Estimates, from a fitted model

# ML-estimated band gap energy [electron volts]
YPH5CO7: 6.7
Al0.9In0.1N (aluminum indium nitride): 5.0
Sr3N0.8648Li0.0552O0.06Sb: 1.2
Cs3NaSn3Se8 (cesium sodium tin selenide): 2.1
Ga6SnTe10: 1.1
Hf2Tl3I9 (hafnium thallium iodide): 2.3
Rb0.08Li1.92WO4 (rubidium lithium tungsten oxide) (C2/c): 4.6
RbCd3.6Al0.4Ga5S12: 3.1
Sn0.85Ga0.15S (tin gallium sulfide): 1.4
InHg4As1.38Br4.62: 2.2
Al2Mg3Ge3O12: 5.9
Zn0.7Co0.3S (zinc cobalt sulfide): 2.4
CeTeO: 1.1
Pb0.99Sr0.01Se (lead strontium selenide): 0.25
Fm-3m Pb0.92Eu0.08Te0.6Se0.35S0.05: 0.43
MgCr2Se4 (magnesium chromium selenide) (Fd-3m): 1.4
Ba2La4H2O9: 4.8
Be0.29Zn0.71O (beryllium zinc oxide): 4.1
Ge2Pd3S8: 2.1
CsScS2 (cesium scandium sulfide): 3.2
SiTeS4: 2.0
MgAg2C4S4N4: 3.7
TbTaO3.6S0.4: 3.0
Cs2ScAgBr6: 3.5
FeSF: 1.8
Ia-3 Si0.63Ge0.37: 0.44
Hg2C2Cs0.2N1.8O: 3.4
AlTe (aluminum telluride) (F-43m): 2.1
CdAl8Se13 (cadmium aluminum selenide): 3.2
Dy3.97Sm0.03TiSe4O4: 0.25
Gd3AlTeO9: 4.7
GaSb0.3P0.7: 1.7